Machine-learning estimates, not calculations

Task: estimate the estimated HSE06 result for N at an interstitial site in the first coordination shell of the Ge_Sc substitutional defect in cubic Sc2O3 (Ia-3).
Answer: neutral-state association energy 3 eV

Q: What does surrogate HSE06 give for La on C's site next to interstitial K in 4H-SiC?
A: The binding energy (attraction positive) for La_C(+3) + K_i(+1) → La_C–K_i(+4) is -0.62 eV.

Task: estimate the ML-HSE06 result for the Cl_O-Cu_Zr pair in monoclinic ZrO2.
Answer: energy released by the reaction Cl_O(+1) + Cu_Zr(-2) → Cl_O–Cu_Zr(-1) 1.98 eV

Task: estimate the ML-estimated HSE06 result for a B atom occupying an Y site next to substitutional Mg on the Y sublattice in cubic Y2O3.
Answer: pair binding energy at total charge -3 -0.12 eV

Q: What does ML-predicted HSE06 give for a complex of a vanadium interstitial and a substitutional antimony atom in diamond-cubic Ge?
A: The pairing energy for (Sb_Ge-vanadium_i)^× from Sb_Ge^• + vanadium_i^× + e⁻ (positive means attraction) is 0.28 eV.

Q: What does surrogate HSE06 give for the nearest-neighbour pair of Mg occupying one Cu site and Lu occupying one Cu site in cuprite Cu2O?
A: The energy gain upon Lu_Cu(+1) + Mg_Cu(0) → Lu_Cu–Mg_Cu(+1) is 0.81 eV.

Task: estimate the ML-HSE06 result for a nearest-neighbor pair of an extra, interstitial Ni atom and the Al vacancy in wurtzite AlN (P63mc).
Answer: stabilization energy of the pair in v_Al(-2) + Ni_i(0) → v_Al–Ni_i(-2) 3.31 eV

Task: estimate the ML-predicted HSE06 result for an interstitial Cl atom as a nearest neighbour of one Zn atom in place of a host Si atom in silicon.
Answer: complex binding energy, Zn_Si(-2) + Cl_i(+1) → Zn_Si–Cl_i(-1) 1.51 eV

Q: What does estimated HSE06 give for substitutional Hf on the Si site directly beside Zn at a site normally held by Si in β-Si3N4?
A: The Fermi-level-dependent binding energy at the conduction band's bottom is -1.57 eV.

Task: estimate the ML-predicted HSE06 result for one Sr atom in place of a host Zr atom immediately neighbouring substitutional P on the O site in Hf0.5Zr0.5O2 in hafnia's polar orthorhombic form, with Hf and Zr in alternate (001) planes.
Answer: binding energy evaluated at the conduction band's bottom -0.34 eV

Task: estimate the ML-predicted HSE06 result for the nearest-neighbour pair of a single Fe interstitial and the Ti-on-Hf substitution in monoclinic HfO2.
Answer: binding energy (positive if they attract) (between neutral defects) 0.66 eV

Task: estimate the estimated HSE06 result for selenium in place of one nitrogen atom paired with a nitrogen atom at an interstitial site in wurtzite GaN.
Answer: binding energy with pair and constituents neutral 0.97 eV

Q: What does ML-estimated HSE06 give for the Si-on-Al substitution paired with the Cu interstitial at nearest-neighbour distance in α-Al2O3?
A: The Fermi-level-dependent binding energy at the conduction band's bottom is 1.58 eV.

Task: estimate the ML-predicted HSE06 result for B on Ge's site next to N on Si's site in zinc-blende SiGe (an ordered alloy).
Answer: binding energy (positive if they attract) (Fermi level at the valence band's top) 0.17 eV

Q: What does ML-HSE06 give for a nearest-neighbor pair of a W_La substitution and a Si_La substitution in rhombohedral LaAlO3 (R-3c)?
A: The Fermi-level-dependent binding energy at the conduction band's bottom is 0.82 eV.

Task: estimate the ML-estimated HSE06 result for a complex of Na substituting for Ga and substitutional Si on the P sublattice in zinc-blende GaP (F-43m).
Answer: pair binding energy (Na_Ga(0) + Si_P(-1) + 3 h⁺ → Na_Ga–Si_P(+2)) 1.04 eV

Q: What does ML-HSE06 give for a carbon vacancy paired with an extra, interstitial sodium atom in diamond?
A: The binding energy (positive if they attract) (v_C(0) + Na_i(+1) → v_C–Na_i(+1)) is 2.85 eV.

Task: estimate the estimated HSE06 result for a complex of scandium at a zinc site and a Si_Ga substitution in InGaZnO4 (P2/m) (an ordered alloy).
Answer: binding energy when E_F lies at mid-gap -0.19 eV

Q: What does estimated HSE06 give for a complex of the O_i defect and Zn occupying one In site at nearest-neighbour separation in zinc-blende InP (F-43m)?
A: The complex binding energy with E_F at mid-gap is 0.12 eV.

Q: What does ML-HSE06 give for one F atom in an interstitial position and an interstitial Mn atom side by side in β-Ga2O3 (C2/m)?
A: The binding energy of the -1 complex is 0.33 eV.

Q: What does ML-predicted HSE06 give for C occupying one B site and K on the B sublattice side by side in hexagonal BN?
A: The binding energy (attraction positive) for C_B(+1) + K_B(-2) → C_B–K_B(-1) is 2.95 eV.

Task: estimate the estimated HSE06 result for the P-on-O substitution in the first coordination shell of N at a site normally held by O in wurtzite ZnO (P63mc).
Answer: binding energy when E_F lies at mid-gap 1.23 eV

Task: estimate the estimated HSE06 result for I on the O sublattice directly beside the P-on-Si substitution in orthorhombic Si2N2O.
Answer: complex binding energy for total charge -4 0.72 eV

Task: estimate the ML-HSE06 result for the F-on-O substitution and a single Zn atom replacing Si on neighbouring sites in α-quartz SiO2.
Answer: complex binding energy, F_O(+1) + Zn_Si(0) → F_O–Zn_Si(+1) 1.64 eV

Task: estimate the ML-estimated HSE06 result for a complex of substitutional Na on the Sn sublattice and a Cu interstitial in rutile SnO2 (P42/mnm).
Answer: binding energy (positive if they attract) (between neutral defects) 5.72 eV

Q: What does ML-HSE06 give for the nearest-neighbour pair of the Be interstitial and an extra Be atom between lattice sites in bixbyite In2O3?
A: The neutral-state association energy is -0.53 eV.

Task: estimate the estimated HSE06 result for Sr on In's site next to Zn on Ga's site in In0.5Ga0.5As, with In and Ga in alternate (001) planes (the real alloy is mostly random).
Answer: energy gain upon Sr_In(-1) + Zn_Ga(-1) + 2 h⁺ → Sr_In–Zn_Ga(0) -0.01 eV

Q: What does ML-HSE06 give for one Na atom in place of a host Si atom in the first coordination shell of a single Hf atom replacing O in hafnon, HfSiO4?
A: The complex binding energy for total charge +2 is 6.51 eV.

Q: What does estimated HSE06 give for a vacancy on the Ga site beside a Lu atom occupying a Ga site in zinc-blende GaAs (F-43m)?
A: The association energy for Lu_Ga(0) + v_Ga(0) → Lu_Ga–v_Ga(0) is 0.32 eV.

Task: estimate the ML-estimated HSE06 result for a nearest-neighbor pair of a missing beryllium atom and lithium on the beryllium site in wurtzite BeO.
Answer: binding energy of the pair in charge state -3 -1.16 eV

Q: What does ML-estimated HSE06 give for the Na_Zn substitutional defect as a nearest neighbour of Fe substituting for Zn in zinc-blende ZnTe?
A: The complex binding energy with E_F at the conduction band's bottom is 0.07 eV.

Q: What does ML-estimated HSE06 give for a Zn atom occupying a Ti site next to a Co atom at an interstitial site in anatase TiO2 (I41/amd)?
A: The binding energy of the pair in charge state +4 is 0.43 eV.